Neither calculated nor measured, every value below is a machine-learned model's estimate of what the named method would find. Some random noise has been added.

With ML-estimated HSE06, the neutral complex binding energy for the 1NN complex of substitutional W on the Si site with substitutional Cu on the Si site in 3C-SiC is 1.1 eV.
The ML-estimated HSE06 prediction for the defect-pair binding energy (all species neutral, positive for attraction) of the H_i defect with Ta substituting for Be as its nearest neighbour in BeO is 1.2 eV.
System: ZrSiO4 (I41/amd) with one C atom in place of a host Zr atom sitting right next to the S-on-O substitution; functional: ML-estimated HSE06; neutral-state binding energy: about 1.9 eV.
Based on ML-estimated HSE06, the binding energy (separated minus paired, all defects neutral) for the Bi-on-S substitution adjacent to substitutional Cd on the Zn site in zinc-blende ZnS is estimated at 0.42 eV.
Applied to a complex of the Ga monovacancy and an extra Sc atom between lattice sites at nearest-neighbour separation in GaSb, ML-estimated HSE06 gives the pair stabilization energy (energy saved by combining two neutral defects into a neutral complex) as 2.4 eV.
Q: What is the ML-estimated HSE06 pairwise binding energy for a defect pair in rutile TiO2 with interstitial W next to Al at an interstitial site (remark: all defects neutral)? A: about -0.6 eV.
In the ML-estimated HSE06 description of the C_Hf substitutional defect as a nearest neighbour of substitutional Mn on the Zr site in Hf0.5Zr0.5O2 in hafnia's polar orthorhombic form, with Hf and Zr in alternate (001) planes, the binding energy (neutral pair relative to its separate neutral parts, positive if bound) is 0.2 eV.
In the ML-estimated HSE06 description of an empty Mg lattice site with the Br_O substitutional defect as its nearest neighbour in rock-salt MgO, the neutral complex binding energy is 6.2 eV.
For a single Mn adatom with an added B atom on top of the layer as its nearest neighbour in monolayer MoTe2, we find the ML-estimated HSE06 binding energy (drop in energy from two distant neutral defects to one neutral pair) to be -0.03 eV.
The ML-estimated HSE06 functional places the neutral complex binding energy for Hf substituting for Zn paired with one Ti atom in an interstitial position at nearest-neighbour distance in ZnS at 1.1 eV.
